Estimated by a model fitted to DFT

- Si, nitrogen–iron defect pair (N_i–Fe_i): surrogate HSE06 (remark: shallow levels aren't counted) donor level (+1/0) below Ec 0.59 eV
- monoclinic HfO2, vacancy–tellurium defect pair (V_Hf–Te_O): ML-predicted HSE06 (remark: shallow levels aren't counted) transition level (+4/+2) below Ec 4.1 eV